ML estimates for real and hypothetical materials

[ML-HSE06 with spin–orbit coupling] junction between InAsP (P fraction 0.375) and InGaP (In fraction 0.875), strained to InP (001) (remark: this method failed a lab check): ΔE_v (first layer relative to the second layer) = 0.35 eV
[ML-HSE06 with spin–orbit coupling] junction between GaAsSb (Sb fraction 0.0625) and In0.4375Al0.0625Ga0.5P, strained to GaAs (001) (remark: this method failed a lab check): ΔE_v (first layer relative to the second layer) = 0.61 eV